# A fitted model's guesses for known or invented materials (not first-principles results)

Calculations on the In0.125Al0.3125Ga0.5625N–GaN heterointerface on a (0001) AlN substrate with ML-HSE06 + SOC (remark: this method failed a lab check) yield a valence band lineup (In0.125Al0.3125Ga0.5625N measured from GaN) of -0.04 eV.